Surrogate-model predictions

According to ML-r²SCAN+rVV10, the TiSi(110) (FeB type)/V(110) interface (remark: this method has passed no lab check, and failed one on pairs that react) has a work of separation of 4.12 J/m².
According to ML-r²SCAN+rVV10, a TaSe₃(001)/K₂PtS₂(001) junction (remark: this method failed a lab check: work of separation) has a work of separation of 0.45 J/m².
According to ML-r²SCAN+rVV10, Ccce AuSn4(010) on P63/mmc VP(10-10) has a work of separation of 1.28 J/m².
At the ML-r²SCAN+rVV10 level, a Li(111)/Cu(111) junction shows a work of separation of 1.96 J/m².